These calculated values have been blurred a little, so none is exact

Task: estimate the approximate HSE06 result for a complex of substitutional Ge on the Al sublattice and a V_O vacancy in α-Al2O3 (remark: Ge_Al–v_O can rearrange into a lower defect).
Answer: thermodynamic -1/-2 level above the valence band 6.93 eV

Task: estimate the approximate HSE06 result for W in place of one Hf atom in HfZrO4 in Pc (an ordered alloy) (remark: some electrons of W_Hf(-3) may be the host's own; some electrons of W_Hf(-4) may be the host's own).
Answer: thermodynamic -3/-4 level above the valence band 5.26 eV